These calculated values have been blurred a little, so none is exact

approximate hybrid DFT (HSE06) gives the Si-Li pair (Si_Ge–Liᵢ) in alpha-Ge a complex binding energy for E_F = E_v + E_g/2 (> 0 is attractive) of 0.11 eV. approximate hybrid DFT (HSE06) predicts that the C-Y pair (CN–YAl) in wurtzite AlN has a complex binding energy for E_F = E_v + E_g/2 (> 0 is attractive) of -0.21 eV.